Machine-learning estimates, not calculations

| crystal | space group | system | method | remark | result |
|---|---|---|---|---|---|
| low quartz (SiO$_2$) | - | (Se$_{O}$–N$_{O}$) defect complex | ML-predicted HSE06 | shallow levels aren't counted | (0/-) thermodynamic transition level above the valence band edge 3.92 eV |
| α-GaN | - | vanadium interstitial defect neighboring Sn incorporated on the Ga sublattice | ML-HSE06 | shallow levels aren't counted | (3+/2+) thermodynamic transition level above the valence band edge 1.53 eV |
| ferroelectric orthorhombic HfO$_2$ | - | (N$_{i}$–P$_{Hf}$) defect complex | ML-predicted HSE06 | shallow levels aren't counted | (4+/3+) thermodynamic transition level above the valence band edge 1.61 eV |
| HfZrO$_4$ | #7 | (H$_{i}$–Re$_{Hf}$) defect complex, ordered alloy | estimated HSE06 | shallow levels aren't counted | (3-/4-) thermodynamic transition level above the valence band edge 5.22 eV |
| wurtzite AlN | #186 | (V$_{Al}$–Nb$_{Al}$) defect complex | estimated HSE06 | shallow levels aren't counted | (2-/3-) thermodynamic transition level above the valence band edge 5.34 eV |
| monoclinic ZrO$_2$ | - | (P$_{O}$–Al$_{Zr}$) defect complex | surrogate HSE06 | shallow levels aren't counted | (2+/2-) thermodynamic transition level above the valence band edge 3.06 eV |
| sapphire (Al$_2$O$_3$) | - | vanadium interstitial defect neighboring C incorporated on the O sublattice | surrogate HSE06 | shallow levels aren't counted | (+/0) thermodynamic transition level above the valence band edge 4.33 eV |
| diamond cubic Si | - | (Ni$_{i}$–Cu$_{i}$) defect complex | surrogate HSE06 | shallow levels aren't counted | (+/0) thermodynamic transition level above the valence band edge 0.97 eV |
| beta-SiC | - | (Pd$_{Si}$–Mg$_{Si}$) defect complex | ML-predicted HSE06 | shallow levels aren't counted | (2-/3-) thermodynamic transition level above the valence band edge 1.96 eV |
| 2H-MoS2 | P63/mmc | Be on Mo's site next to interstitial O | ML-predicted HSE06 | shallow levels aren't counted | (2-/3-) thermodynamic transition level above the valence band edge 1.22 eV |
| sinoite (Si$_2$N$_2$O) | - | (Mn$_{i}$–Mn$_{i}$) defect complex | ML-estimated HSE06 | shallow levels aren't counted | (0/-) thermodynamic transition level above the valence band edge 5.65 eV |
| diamond (C) | - | (Ni$_{i}$–O$_{C}$) defect complex | ML-estimated HSE06 | shallow levels aren't counted | (2+/+) thermodynamic transition level above the valence band edge 0.22 eV |
| InGaZnO4 | P2/m | Ag on Zn's site next to Sb on Zn's site, an ordered alloy | estimated HSE06 | shallow levels aren't counted | (+/0) thermodynamic transition level above the valence band edge 2.44 eV |
| hafnon (HfSiO$_4$) | - | (K$_{Si}$–C$_{O}$) defect complex | ML-estimated HSE06 | shallow levels aren't counted | (0/-) thermodynamic transition level above the valence band edge 3.36 eV |
| zinc blende SiGe | - | (Li$_{i}$–V$_{Ge}$) defect complex, ordered alloy | surrogate HSE06 | shallow levels aren't counted | (0/-) thermodynamic transition level above the valence band edge 0.35 eV |
| alpha-SnO | - | (V$_{O}$–Ag$_{Sn}$) defect complex | surrogate HSE06 | shallow levels aren't counted | (+/-) thermodynamic transition level above the valence band edge 0.49 eV |
| monoclinic Ga$_2$O$_3$ | - | (V$_{Ga}$–Li$_{Ga}$) defect complex | ML-predicted HSE06 | shallow levels aren't counted | (2+/+) thermodynamic transition level above the valence band edge 0.76 eV |
| 3C-GaP | - | (C$_{i}$–Fe$_{Ga}$) defect complex | ML-HSE06 | shallow levels aren't counted | (-/2-) thermodynamic transition level above the valence band edge 1.97 eV |
| rock salt MgO | - | (V$_{Mg}$–V$_{Mg}$) defect complex | ML-estimated HSE06 | shallow levels aren't counted | (+/0) thermodynamic transition level above the valence band edge 0.08 eV |
| rhombohedral LaAlO$_3$ | - | (Be$_{i}$–V$_{Al}$) defect complex | ML-predicted HSE06 | shallow levels aren't counted | (+/-) thermodynamic transition level above the valence band edge 0.88 eV |
| alpha-quartz GeO$_2$ | - | (Na$_{i}$–V$_{O}$) defect complex | estimated HSE06 | shallow levels aren't counted | (+/-) thermodynamic transition level above the valence band edge 4.73 eV |
| ZB GaAs | - | (Na$_{i}$–N$_{As}$) defect complex | estimated HSE06 | shallow levels aren't counted | (+/-) thermodynamic transition level above the valence band edge 1.22 eV |
| diamond-cubic Ge | #227 | (N$_{i}$–Cl$_{i}$) defect complex | ML-estimated HSE06 | shallow levels aren't counted | (2+/0) thermodynamic transition level above the valence band edge 0.03 eV |
| CaF2 | Fm-3m | C on F's site next to Nb on Ca's site | ML-HSE06 | shallow levels aren't counted | (+/0) thermodynamic transition level above the valence band edge 5 eV |